Surrogate-model predictions for real and hypothetical materials (not first-principles results)

amorphous Al56Bi36Pb8 oxide was studied in ML-r2SCAN with HSE06's shift (remark: a learned potential made the glass; this method failed a lab check), where its predicted Tauc band gap equals 3.68 eV.

amorphous Hf73Zn13W7Si7 oxide was studied in ML-r2SCAN with HSE06's shift (remark: a learned potential made the glass; this method failed a lab check), where its predicted Tauc band gap equals 4.47 eV.

amorphous Si58Co42 oxide was studied in ML-r2SCAN with HSE06's shift (remark: a learned potential made the glass; this method failed a lab check), where its predicted Tauc band gap equals 4.37 eV.

Within ML-r2SCAN with HSE06's shift, Ti-Ba-O-N glass (cation ratio Ti:Ba = 87:13, N/(N+O) = 0.57) (remark: a learned potential made the glass; this method failed a lab check) is found to have a predicted Tauc band gap of 2.88 eV.

Within ML-r2SCAN with HSE06's shift, SnTiZnOx glass (Sn:Ti:Zn = 51:34:15) (remark: a learned potential made the glass; this method failed a lab check) is found to have a predicted Tauc band gap of 3.51 eV.

Within ML-r2SCAN with HSE06's shift, amorphous Sb43Ga24Te33 (remark: a learned potential made the glass; this method failed a lab check) is found to have a predicted Tauc band gap of 0.43 eV.

Sb–Te glass (21 at.% Sb and 79 at.% Te) was studied in ML-r2SCAN with HSE06's shift (remark: a learned potential made the glass; this method failed a lab check), where its predicted Tauc band gap equals 0.49 eV.

HfPNbOx glass (Hf:P:Nb = 49:41:10) was studied in ML-r2SCAN with HSE06's shift (remark: a learned potential made the glass; this method failed a lab check), where its predicted Tauc band gap equals 4.66 eV.

ZrTaMgOx glass (Zr:Ta:Mg = 66:20:14) was studied in ML-r2SCAN with HSE06's shift (remark: a learned potential made the glass; this method failed a lab check), where its predicted Tauc band gap equals 4.99 eV.

amorphous Ge26Zr49Te25 was studied in ML-r2SCAN with HSE06's shift (remark: a learned potential made the glass; this method failed a lab check), where its predicted Tauc band gap equals 2.15 eV.

Within ML-r2SCAN with HSE06's shift, TaZnAlOx glass (Ta:Zn:Al = 61:21:18) (remark: a learned potential made the glass; this method failed a lab check) is found to have a predicted Tauc band gap of 4.80 eV.

Sb–P–S glass (3 at.% Sb, 16 at.% P and 81 at.% S) was studied in ML-r2SCAN with HSE06's shift (remark: a learned potential made the glass; this method failed a lab check), where its predicted Tauc band gap equals 2.40 eV.

Within ML-r2SCAN with HSE06's shift, amorphous Si43Ge39La18 oxide (remark: a learned potential made the glass; this method failed a lab check) is found to have a predicted Tauc band gap of 5.67 eV.

Within ML-r2SCAN with HSE06's shift, yttrium lanthanum niobium oxide glass (La/(Y+La+Nb) = 0.07, Nb/(Y+La+Nb) = 0.03) (remark: a learned potential made the glass; this method failed a lab check) is found to have a predicted Tauc band gap of 4.86 eV.

Zn–As–Se glass (56 at.% Zn, 16 at.% As and 28 at.% Se) was studied in ML-r2SCAN with HSE06's shift (remark: a learned potential made the glass; this method failed a lab check), where its predicted Tauc band gap equals 1.57 eV.

Nb–In–S glass (19 at.% Nb, 18 at.% In and 63 at.% S) was studied in ML-r2SCAN with HSE06's shift (remark: a learned potential made the glass; this method failed a lab check), where its predicted Tauc band gap equals 1.73 eV.

amorphous Zr51Si32Sr17 oxide was studied in ML-r2SCAN with HSE06's shift (remark: a learned potential made the glass; this method failed a lab check), where its predicted Tauc band gap equals 5.48 eV.

amorphous Pb51As15Te34 was studied in ML-r2SCAN with HSE06's shift (remark: a learned potential made the glass; this method failed a lab check), where its predicted Tauc band gap equals 0.78 eV.

amorphous Ag50Si37Zn13 oxide was studied in ML-r2SCAN with HSE06's shift (remark: a learned potential made the glass; this method failed a lab check), where its predicted Tauc band gap equals 2.89 eV.

Within ML-r2SCAN with HSE06's shift, TaAlHfOx glass (Ta:Al:Hf = 39:38:23) (remark: a learned potential made the glass; this method failed a lab check) is found to have a predicted Tauc band gap of 4.93 eV.

hafnium lutetium oxide glass (Lu/(Hf+Lu) = 0.24) was studied in ML-r2SCAN with HSE06's shift (remark: a learned potential made the glass; this method failed a lab check), where its predicted Tauc band gap equals 5.49 eV.

lanthanum barium boron oxide glass (Ba/(La+Ba+B) = 0.05, B/(La+Ba+B) = 0.05) was studied in ML-r2SCAN with HSE06's shift (remark: a learned potential made the glass; this method failed a lab check), where its predicted Tauc band gap equals 4.85 eV.

Within ML-r2SCAN with HSE06's shift, amorphous Hf52Al20Fe19Zn9 oxide (remark: a learned potential made the glass; this method failed a lab check) is found to have a predicted Tauc band gap of 4.44 eV.

silicon hafnium oxide glass (Si0.85Hf0.15O2) was studied in ML-r2SCAN with HSE06's shift (remark: a learned potential made the glass; this method failed a lab check), where its predicted Tauc band gap equals 6.54 eV.

Within ML-r2SCAN with HSE06's shift, Ga–As–Te glass (39 at.% Ga, 5 at.% As and 56 at.% Te) (remark: a learned potential made the glass; this method failed a lab check) is found to have a predicted Tauc band gap of 0.96 eV.

amorphous O73Ta27 oxide was studied in ML-r2SCAN with HSE06's shift (remark: a learned potential made the glass; this method failed a lab check), where its predicted Tauc band gap equals 4.55 eV.

amorphous Bi57N43 oxide was studied in ML-r2SCAN with HSE06's shift (remark: a learned potential made the glass; this method failed a lab check), where its predicted Tauc band gap equals 3.69 eV.

amorphous Si78Sr22 oxynitride with 52% N was studied in ML-r2SCAN with HSE06's shift (remark: a learned potential made the glass; this method failed a lab check), where its predicted Tauc band gap equals 4.90 eV.

Within ML-r2SCAN with HSE06's shift, YZrSiOx glass (Y:Zr:Si = 61:26:13) (remark: a learned potential made the glass; this method failed a lab check) is found to have a predicted Tauc band gap of 5.42 eV.

Within ML-r2SCAN with HSE06's shift, As–Te–S glass (22 at.% As, 25 at.% Te and 53 at.% S) (remark: a learned potential made the glass; this method failed a lab check) is found to have a predicted Tauc band gap of 1.15 eV.

Within ML-r2SCAN with HSE06's shift, Zr-Y-Al-Hf-O-N glass (cation ratio Zr:Y:Al:Hf = 38:27:28:7, N/(N+O) = 0.12) (remark: a learned potential made the glass; this method failed a lab check) is found to have a predicted Tauc band gap of 4.19 eV.

Within ML-r2SCAN with HSE06's shift, Ge–Te–S glass (34 at.% Ge, 13 at.% Te and 53 at.% S) (remark: a learned potential made the glass; this method failed a lab check) is found to have a predicted Tauc band gap of 1.47 eV.